At the ML-DD-RSH-CAM level, O vacancy in NaNpO(PO4) (C2/c) (remark: further charges may be stable) shows a (+/0) donor level above the valence band of 3.99 eV.